{"compound": "SrPa2O6", "space_group": "No. 164", "system": "(01-13) slab", "method": "ML-r2SCAN", "surface energy [J/m2]": 0.84}
{"compound": "Mn3Al", "space_group": "No. 221", "system": "(110) slab", "method": "ML-r2SCAN", "surface energy [J/m2]": 1.88}
{"compound": "Zr2IrBi", "space_group": "No. 38", "system": "(001) slab", "method": "ML-r2SCAN", "surface energy [J/m2]": 0.94}
{"compound": "AlTa11N12", "space_group": "No. 155", "system": "(01-12) slab", "method": "ML-LDA", "surface energy [J/m2]": 3.02}